Neural-network predictions for materials that may not exist

ML-r²SCAN+rVV10 run on Ba8As5I (space group I-4) finished: energy spacing of the two uppermost valence bands = 0.001 eV
ML-r²SCAN run on Na₂ThH₆ (space group Fm3̄m, #225) finished: effective mass of the electron polaron = 1.98 m0
ML-r²SCAN shifted to the HSE06 gap run on CrPuO₄(OH)₂ (space group P1̄, #2) finished: absorption coefficient at 589 nm from direct transitions = 13.1 per μm
ML-r²SCAN+rVV10 run on Zr₂PTe₂ (space group R3̄m, #166) finished: reflectivity at the dip = 35.6 %
ML-r²SCAN+U and HSE06 run on CrHfCl₆ (space group P1̄, #2) finished: birefringence Δn = 0.134
ML-r²SCAN + spin-orbit coupling run on Rb4MgCl6 (space group R-3c) finished: energy separation of the spin-split valence bands = 0.00 meV
ML-r²SCAN run on ScNi₄Si₃ (space group P4/mmm, #123) finished: ρ_calc = 5.95 g/cm³
ML-r²SCAN run on In₃Ga₂Si₆Ge₇ (space group C2/c, #15) finished: atomisation energy per atom = 3.75 eV atom⁻¹
ML-r²SCAN run on Ru8Al (space group I4/mmm) finished: ε2^inter(0.75 eV) = 115
ML-r²SCAN with HSE06 band edges run on Rb₂MoO₄ (space group C2/m, #12), Rb-site Sr, in the growth that favours it most (remark: further charges may be stable) finished: energy of formation for net charge -1 with the electron chemical potential at the VBM = 7.16 eV
ML-r²SCAN run on Mg₄Ni₅Ag₂Ir₅ (space group Cmm2, #35) finished: ρ_calc = 11.6 g/cm³
ML-r²SCAN run on MgAl₃BPbO₈ (space group P6₃/mmc, #194), at 300 K finished: percent of heat-carrying phonon scattering due to four-phonon processes = 9.1
ML-r²SCAN run on NiAgTe2 (space group R-3m) finished: ε2^inter(0.75 eV) = 38.0
ML-r²SCAN+rVV10 run on YSrAs (space group F4̄3m, #216) finished: ε2^inter(5 eV) = 7.04
ML-r²SCAN+rVV10 run on Pt₂GaTe₃ (space group P3̄m1, #164) finished: minimum plasma frequency = 2.49 eV
ML-r²SCAN+U run on CaMn2O4 (space group P2/c) finished: vibrational free energy F_vib at T = 50 K = 65.8 meV per atom